Task: estimate the ML-hybrid DFT (HSE06) result for CsBiZnTe3 [Cmcm, no. 63].
Answer: estimated energy gap 1.00 eV

Task: estimate the ML-hybrid DFT (HSE06) result for Cs2Mg2Cr3O12 [P213, no. 198].
Answer: estimated energy gap 4.26 eV

Q: What does ML-hybrid DFT (HSE06) give for MnSbSe3 [Pnma]?
A: The estimated energy gap is 0.00 eV.

Q: What does ML-GW (G₀W₀@r2SCAN) give for GeO (germanium monoxide) [Pnma, no. 62]?
A: The estimated energy gap is 3.08 eV.

Task: estimate the ML-hybrid DFT (HSE06) result for Sr4Ti3Nb2O15 [R-3m].
Answer: estimated energy gap 3.41 eV

Q: What does ML-DD-RSH-CAM with spin-orbit coupling give for Cs8Zn3BeSn4O16 [C2, no. 5]?
A: The estimated energy gap is 5.79 eV.

Q: What does ML-hybrid DFT (HSE06) give for KLa(SO4)2·H2O [P3221]?
A: The estimated energy gap is 7.64 eV.

Task: estimate the ML-hybrid DFT (HSE06) result for (NO2)AlF4 [P21/c, no. 14].
Answer: estimated energy gap 5.52 eV

Task: estimate the ML-hybrid DFT (HSE06) result for FrCs7K8Ag16Cl28F4 [P21/c, no. 14].
Answer: estimated energy gap 3.45 eV

Task: estimate the ML-hybrid DFT (HSE06) result for NaHf2VF11 [C2/m, no. 12].
Answer: estimated energy gap 3.93 eV

Q: What does ML-hybrid DFT (HSE06) give for CuMnTaO6 [P42nm, no. 102]?
A: The estimated energy gap is 1.76 eV.

Task: estimate the ML-hybrid DFT (HSE06) result for NaMg8Tc7Sn8PtRh7 [F-43m, no. 216].
Answer: estimated energy gap 0.00 eV

Task: estimate the ML-hybrid DFT (HSE06) result for In7GaTe20 [Cm, no. 8].
Answer: estimated energy gap 1.28 eV

Q: What does ML-hybrid DFT (HSE06) give for H4C9Br2Cl4O4 [P21/c]?
A: The estimated energy gap is 4.11 eV.

Q: What does ML-hybrid DFT (HSE06) give for Ti8In8N4S [P-1, no. 2]?
A: The estimated energy gap is 0.00 eV.

Q: What does ML-hybrid DFT (HSE06) give for Cr2AuF9 [C2/m, no. 12]?
A: The estimated energy gap is 2.42 eV.